Compound  Theory  Remark  Schottky barrier height for electrons [eV]
LaC2 on GaN(0001)  ML-r2SCAN with HSE06 band edges  this method failed a lab check  0.40
YTe/InGaP2(001) contact  ML-r2SCAN with HSE06 band edges  this method failed a lab check  0.67
CrP2/4H-SiC(0001) contact  ML-r2SCAN with HSE06 band edges  this method failed a lab check  0.84
Pd2Ga/BeTe(001) contact  ML-r2SCAN with HSE06 band edges  this method failed a lab check  1.97
Ta2AlC on GaN(0001)  ML-r2SCAN with HSE06 band edges  this method failed a lab check  0.75
YCu5/c-BN(110) contact  ML-r2SCAN with HSE06 band edges  this method failed a lab check  2.56
Ta3Sb/ZnO(0001) contact  ML-r2SCAN with HSE06 band edges  this method failed a lab check  -0.69
MgGa2/Si(110) contact  ML-r2SCAN with HSE06 band edges  this method failed a lab check  0.61
MgB2/GaN(0001) contact  ML-r2SCAN with HSE06 band edges  this method failed a lab check  1.32
HfGa3/Si(100) contact, with segregated As  ML-r2SCAN with HSE06 band edges  this method failed a lab check  0.23
RuO2 on SiGe(001)  ML-r2SCAN with HSE06 band edges  this method failed a lab check  0.70
VSn2/AlN(10-10) contact  ML-r2SCAN with HSE06 band edges  this method failed a lab check  2.37
TaPt3/diamond(110) contact  ML-r2SCAN with HSE06 band edges  this method failed a lab check  4.26
LuSi on O-terminated diamond(001)  ML-r2SCAN with HSE06 band edges  this method failed a lab check  3.55
TaB2/Si(100) contact, with segregated Al  ML-r2SCAN with HSE06 band edges  this method failed a lab check  0.46
La2Sb/c-BN(110) contact  ML-r2SCAN with HSE06 band edges  this method failed a lab check  2.30
Nb3Os on AlGaAs2(110)  ML-r2SCAN with HSE06 band edges  this method failed a lab check  0.73
LaGe/ZnSe(110) contact  ML-r2SCAN with HSE06 band edges  this method failed a lab check  0.43
PdCu3/InGaAs2(110) contact  ML-r2SCAN with HSE06 band edges  this method failed a lab check  -0.01
NbB2/F-terminated diamond(100) contact  ML-r2SCAN with HSE06 band edges  this method failed a lab check  1.08
MoNi3/Si(111) contact, with segregated W  ML-r2SCAN with HSE06 band edges  this method failed a lab check  0.56
LaPb3/H-terminated diamond(100) contact  ML-r2SCAN with HSE06 band edges  this method failed a lab check  4.56
Cu3Se2/Si(100) contact, with segregated Te  ML-r2SCAN with HSE06 band edges  this method failed a lab check  0.35
Mo3Ga/InGaAs2(001) contact  ML-r2SCAN with HSE06 band edges  this method failed a lab check  -0.04